Estimates, from a fitted model

Columns: ML-estimated optical dielectric constant; ML-estimated enthalpy of formation [eV/atom]; ML-estimated bandgap [eV]
Bi₀.₃In₀.₇B₄O₉H₃: 2.77 -2.1 3.90
In₆Zn₅Al₄S₂₀: 5.3 -1.0 3.32
MoBiO₄: 6.1 -1.7 1.67
CrRb₃Cl₆: 2.70 -2.0 2.63
MgLaGeN₃ (P6₃mc): 5.6 -1.0 3.26
CaCs₂Cl₄: 2.54 -2.6 7.78
CoRb₂Te₂: 4.36 -0.8 1.83
Fe₀.₉₈Ni₀.₀₂Se: 10.1 -0.35 0.87
La2MnFeS6: 9.4 -1.6 0.65
C₂O₃ (P2₁/c): 2.54 -1.0 4.46
ZnTeN4O8 (P21): 3.03 -0.45 3.19
YTbTe₃: 9.7 -1.6 0.77
As₂SnS₆: 7.0 -0.25 2.08
NiNbLa₃O₈: 4.79 -3.2 3.03
Rb₀.₁₅K₀.₈₅NiF₃: 2.12 -2.6 5.27
LiKO: 2.73 -1.6 4.05
F₃LiRb₂ (P3̄m1): 1.97 -3.0 10.36
Cu₄V₂MnY₂O₁₄: 4.37 -2.2 1.86
Al₀.₉₂In₀.₀₈N: 4.31 -1.5 5.14
CeSBr: 4.61 -2.4 2.54
HoKTe₂: 6.0 -1.6 2.36
Dy0.03Tb0.97MnO3 (Pnma): 5.4 -3.0 1.36
Li₁.₉₂Na₀.₀₈NiW₂O₈: 4.43 -2.2 3.26
CuS₃: 8.0 -0.10 1.93
Fe₂Ga₂BaO₇: 3.80 -2.2 2.63
Al₀.₄₄Ga₀.₅₆N: 4.61 -1.1 4.39
BeRb₆Te₄: 3.84 -1.1 2.60
BiAl₃O₆: 3.53 -2.8 3.76
K₂H₄PdO₄ (Pna2₁): 2.72 -1.2 2.47
Sr2Mg2Fe12O22: 4.83 -2.0 1.98
CdMnNd₂O₆: 5.2 -2.8 2.05